Values estimated by a neural network for known or invented materials:

## Hf2In9 (P-3m1)
ML-r²SCAN results
λ × ρ_0: 17.3 ×10⁻¹⁶ Ω m²

## In5S7 (C2/m)
ML-r²SCAN results
λ × ρ_0: 79 ×10⁻¹⁶ Ω m²

## NbPd14Te (P4/mmm)
ML-r²SCAN results
λ × ρ_0: 15.4 ×10⁻¹⁶ Ω m²

## CaYGe2 (Pmc21)
ML-r²SCAN results
λ × ρ_0: 22.7 ×10⁻¹⁶ Ω m²

## orthorhombic Sn₅Ce₃ (Cmcm, no. 63)
ML-r²SCAN results
λ × ρ_0: 30.5 ×10⁻¹⁶ Ω m²

## orthorhombic GaNi₂Al₂ (Immm, no. 71)
ML-r²SCAN results
λ × ρ_0: 10.5 ×10⁻¹⁶ Ω m²

## hexagonal AuV₃Ta₂ (P6₃/mmc, no. 194)
ML-r²SCAN results
λ × ρ_0: 15.9 ×10⁻¹⁶ Ω m²

## La2VCo16 (R3m)
ML-r²SCAN results
λ × ρ_0: 21.7 ×10⁻¹⁶ Ω m²

## tetragonal Al₂PtSc₂ (I4₁/amd, no. 141)
ML-r²SCAN results
λ × ρ_0: 28.5 ×10⁻¹⁶ Ω m²

## monoclinic Si₄RhAu (P2₁/m, no. 11)
ML-r²SCAN results
λ × ρ_0: 23.4 ×10⁻¹⁶ Ω m²

## orthorhombic PtFeZn₂Si₄ (Amm2, no. 38)
ML-r²SCAN results
λ × ρ_0: 23.5 ×10⁻¹⁶ Ω m²

## tetragonal CoMnYSi₂ (I4̄m2, no. 119)
ML-r²SCAN results
λ × ρ_0: 20.9 ×10⁻¹⁶ Ω m²